Output of a DFT surrogate for known or invented materials:

Crystal, Space group, System, Theory, Remark, Result
Y2CrPt9, P4/mmm, -, ML-r²SCAN, -, plasma frequency 3.48 eV
"amorphous zinc hafnium tungsten oxide (Hf/(Zn+Hf+W) = 0.11, W/(Zn+Hf+W) = 0.09)", -, -, ML-r²SCAN, a learned potential made the glass, static dielectric constant 15.1
Ga₂GeRh₃, P3m1, -, ML-r²SCAN, -, bulk modulus 188 GPa
Ca₅S₆Sr, C2/m, -, ML-r²SCAN, without LO-TO splitting, top optical phonon 292 cm-1
Sr(0001)/LaZn(100) interface, -, -, ML-r2SCAN+rVV10, this method failed a lab check, work of separation 1.61 J/m²
Ir₆K₃O₁₉Y, R3, -, ML-r²SCAN, -, shear modulus 50 GPa
"a-Si-Ti-Sc-O-N (cation ratio Si:Ti:Sc = 77:18:5, N/(N+O) = 0.1)", -, -, ML-r²SCAN, a learned potential made the glass, formation energy -2.75 eV/atom
B₆HfO₁₈Sr₇, R-3, O vacancy (VO), ML-r2SCAN with HSE06 band edges, further charges may be stable, transition level above valence band (0/-1) 5.70 eV
BiFSn₂, P1, (010) surface, ML-r2SCAN+rVV10, -, work function 4.13 eV
CaLaPrHfO6, R3, -, ML-HSE, 4f levels left out, predicted band gap 6.17 eV
HfLi₂NpS₄, P-1, -, ML-r2SCAN+rVV10, -, energy of formation -1.78 eV/atom
BiBr₆Rh, C2, -, ML-r2SCAN+rVV10, -, predicted band gap 1.56 eV
Tb₂Te₃, Fddd, (001) surface, an ML model of the study of adsorption in HSE06+D4 (starting from r2SCAN+rVV10's structures), -, adsorption energy of S by HSE06+D4 -0.36 eV
CdP₄Si₂Zn, I-4, substitutional In impurity at the Si site (InSi), "an ML model of the study of a defect (r2SCAN, against HSE06's band edges)", further charges may be stable, "defect's formation energy in mid-gap, under the growth that favours it 0.53 eV"
"film of Ru₃Hf on a-Al₂O₃, with 4.5 interfacial O atoms per nm²", -, -, ML-r²SCAN, a learned potential made the glass; this method failed a lab check, effective work function 4.64 eV
GaN₅Ti₃, Cmcm, -, ML-r²SCAN, -, predicted band gap 0.00 eV
Td-WTe₂/single-layer MoSSe (S side down) contact, -, -, ML-r2SCAN+rVV10, -, unrelaxed work of separation 0.28 J/m²
amorphous Si88Zr12 oxynitride with 33% N, -, -, ML-r²SCAN, a learned potential made the glass, static dielectric constant 6.68
Pt3Pb on β-Ga2O3(001), -, -, ML-r2SCAN with HSE06 band edges, this method failed a lab check, electron barrier 1.16 eV
MgO₂Zn, R-3m, substitutional F impurity at the O site (FO), ML-HSE, further charges may be stable, transition level above valence band (+1/0) 4.48 eV
YPO₄(100)/Rh(001) interface, -, -, ML-r2SCAN+rVV10 with HSE06 band edges, -, electron barrier 4.06 eV
"a-Sr–Se–S (32 at.% Sr, 18 at.% Se and 50 at.% S)", -, -, ML-r2SCAN+rVV10, a learned potential made the glass, Young's modulus 30.3 GPa
O₂Si, C2/c, substitutional As impurity at the Si site (AsSi), ML-HSE, further charges may be stable, transition level above valence band (+1/0) 4.44 eV
Co₂Cu₃Ga₄La₂O₁₆, P2₁, -, ML-r2SCAN+U, -, predicted band gap 0.53 eV
Co₆Fe₅Si, Ia-3, -, "ML-r2SCAN, quasi-harmonic to first order", -, mean linear thermal expansion at 300 K by r2SCAN 9.0 10⁻⁶/K
CuSe₃Ta, Pnma, Cu on the Ta site (CuTa), ML-HSE, further charges may be stable, transition level above valence band (+1/0) 0.16 eV
Ba₂Nb₂O₇, Cmcm, -, ML-r²SCAN, -, bulk modulus 101 GPa
Ti2Hg2In, I4mm, (109) surface, ML-RPBE, -, adsorption energy of H by RPBE -0.47 eV
B₄V₃Zr, P4₂/nnm, -, ML-r²SCAN, -, phonon-limited resistivity at 300 K 18.8 μΩ cm
Pnma GeSe(001) on Pnma NaMgF3(010), -, -, ML-r2SCAN+rVV10 with HSE06 band edges, -, valence offset (film less substrate) 4.80 eV
GaAs/In₀.₅₆₂₅Ga₀.₄₃₇₅P on a (001) InP substrate, -, -, ML-HSE06 + spin-orbit coupling, this method failed a lab check, electron barrier from the first layer into the second 0.25 eV
orthorhombic SrZrO₃(001)/Sr₃GeO(100) interface, -, -, ML-r2SCAN+rVV10, this method failed a lab check, work of separation 0.98 J/m²